Task: estimate the ML model of a dielectric-dependent hybrid + SOC result for SrZrO3/K0.5Ag0.5Ta0.75Sb0.25O3, strained to Sr0.5Pb0.5HfO3 (001) (remark: this method failed a lab check).
Answer: band offset CBM(second layer) − CBM(first layer) -1.8 eV

Q: What does an ML model of a dielectric-dependent hybrid + SOC give for KNbO3/KTa0.5Nb0.5O3 on LaInO3(001) (remark: this method failed a lab check)?
A: The band offset CBM(second layer) − CBM(first layer) is 0.3 eV.

Q: What does an ML model of a dielectric-dependent hybrid + SOC give for PbTiO3/PbSnO3 on Sr0.5Ca0.5HfO3(001) (remark: this method failed a lab check)?
A: The band offset CBM(second layer) − CBM(first layer) is 0.2 eV.

Q: What does an ML model of a dielectric-dependent hybrid + SOC give for PbSnO3/LaScO3 on SrZr0.25Sn0.75O3(001) (remark: this method failed a lab check)?
A: The band offset CBM(second layer) − CBM(first layer) is 2.6 eV.